A fitted model's guesses for real and hypothetical materials (not calculations)

We ran ML-r2SCAN with HSE06 band edges on a H interstitial defect in Ca2P2S6 (P21/c) (under the most favorable growth conditions for the defect) (remark: further charges may be stable) and found that its defect formation energy E^f for a mid-gap Fermi level is 1.75 eV.

We ran ML-r2SCAN with HSE06's shift on amorphous HfO2-TiO2-BaO-SiO2 (molar ratio 31:28:27:14) (remark: a learned potential made the glass; this method failed a lab check) and found that its estimated Tauc gap is 4.60 eV.

We ran ML-r2SCAN+D3 on amorphous S50Ge41Si9 (remark: a learned potential made the glass) and found that its per-atom formation energy is -0.25 eV/atom.

When Pmmn Ag3Sn(001) on Pnma SrIn2O4(101), fit 4 is calculated with ML-r2SCAN+rVV10 (remark: this method failed a lab check), the ideal work of separation (W_sep) is 1.18 J/m^2.

When amorphous ZrO1.8N0.14 is calculated with ML-r2SCAN with HSE06's shift (remark: a learned potential made the glass; this method failed a lab check), the estimated Tauc gap is 4.13 eV.

We ran ML-r2SCAN meta-GGA on F10Sr4Zn (P21/c) and found that its average electron effective mass is 0.61 m_e.

We ran ML-r2SCAN+rVV10 on C2H5Na2ClO5S2 (P21/c) and found that its average electron effective mass is 1.36 m_e.

We ran ML-r2SCAN meta-GGA on the (100) surface of KBe4As3 (P-43m) and found that its surface energy is 0.47 J/m^2.

We ran ML-r2SCAN+rVV10 on a La (001)/Ti-terminated PbTiO3 (100) stack (remark: this method failed a lab check) and found that its separation work is 2.61 J/m^2.

When ClGaH12N11Si14 (P21) is calculated with ML-r2SCAN+rVV10, the hole mass is 3.5 m_e.

When NaLiN2H4S2O6 (P-1) is calculated with ML-r2SCAN meta-GGA, the compression modulus is 25.3 GPa.

When AlMoRu2 (P4/mmm) is calculated with ML-r2SCAN meta-GGA, the electron-phonon resistivity at 300 K is 15.5 μΩ·cm.

When amorphous SiO2/ZrO2-doped HfO2 (15 mol% SiO2 and 9 mol% ZrO2) is calculated with ML-r2SCAN+rVV10 (remark: a learned potential made the glass), the energy of formation ΔE_f is -3.61 eV/atom.

When the (012) surface of Mg3NbGa4 (Pmmm) is calculated with ML-r2SCAN meta-GGA, the workfunction is 3.94 eV.

When the interface between crystalline Mo3NbC4 and a-HfO2 is calculated with ML-r2SCAN meta-GGA (remark: a learned potential made the glass), the unrelaxed work of adhesion is 1.34 J/m^2.

When Sc3ZnInSe7 (R-3) is calculated with ML-r2SCAN and HSE06, the clamped-ion dielectric permittivity ε(∞) is 7.91.

When AlCo4InO13Pr2 (P-1) is calculated with ML-r2SCAN+U, the average electron effective mass is 5.7 m_e.

When the BiO3V(1 0 0) surface (Pnma) is calculated with ML-r2SCAN meta-GGA, the surface energy is 0.82 J/m^2.

When amorphous Hf0.9Zr0.1O0.8N0.8 is calculated with ML-r2SCAN with HSE06's shift (remark: a learned potential made the glass; this method failed a lab check), the estimated Tauc gap is 3.16 eV.

We ran ML-r2SCAN+rVV10 with HSE06 band edges on Na on Zn's site in ZnIn2TeS3 (P1) (in the growth that favours it most) (remark: further charges may be stable) and found that its defect formation energy E^f for a mid-gap Fermi level is 1.01 eV.

We ran ML-r2SCAN meta-GGA on the (110) surface of Be5Sb2Te4 (I41/amd) and found that its surface energy is 0.49 J/m^2.

We ran ML-r2SCAN meta-GGA on the AlO4V(1 0 -2) surface (P-1) and found that its surface energy is 0.84 J/m^2.

When a H interstitial defect in β-CCuNS (P63mc) is calculated with ML-DD-RSH-CAM (remark: further charges may be stable), the transition level ε(1+/0) measured from the VBM is 1.05 eV.

When CuWF6 (P-1) is calculated with ML-PBEsol+U, the total (electronic + ionic) dielectric constant is 6.47.

We ran ML-r2SCAN+rVV10 with HSE06 band edges on an Ir (111)/Na2O (110) stack and found that its Schottky barrier Φ_n is 1.22 eV.

When I4/mmm In (001)/F-43m BAs (110) is calculated with ML-r2SCAN+rVV10 with HSE06 band edges (remark: this method failed a lab check), the Schottky barrier Φ_n is 1.51 eV.

When Cu2Hf3Ir3Sc2Sn2Sr3 (R3m) is calculated with ML-r2SCAN meta-GGA, the estimated E_gap is 0.00 eV.

When a Sc (0001)/PbWO4 (101) stack is calculated with ML-r2SCAN+rVV10 with HSE06 band edges, the Schottky barrier Φ_n is 1.08 eV.

When BaNaPd4 (Pm-3m) is calculated with ML-r2SCAN meta-GGA, the electron-phonon resistivity at 300 K is 17.5 μΩ·cm.

When a bilayer of TaOsTe4 is calculated with ML-r2SCAN+rVV10 (remark: this method failed a lab check), the work of adhesion (W_ad) is 0.364 J/m^2.

When the R-3m KErS2 (10-14)/Ia-3 Sc2O3 (100) heterojunction is calculated with ML-r2SCAN+rVV10 with HSE06 band edges (remark: 4f levels left out), the valence band offset E_v(film) − E_v(substrate) is 1.83 eV.

We ran ML-r2SCAN meta-GGA on the CuLu3O5(11-20) surface (R-3) and found that its surface energy is 1.18 J/m^2.